Surrogate-model predictions

Crystal	Functional	Remark	Work of separation [J/m2]
In(001) grown on NbTe2(10-1)	ML-r2SCAN+rVV10	-	0.6
P-3m1 Li2CeP2(0001) on R-3c LaAlO3(0001)	ML-r2SCAN+rVV10	-	0.9
Co2FeAl(110) grown on LaLuO3(100)	ML-r2SCAN+rVV10	this method failed a lab check: work of separation	1.6
PbTe(110) grown on ScPdSb(110)	ML-r2SCAN+rVV10	-	1.6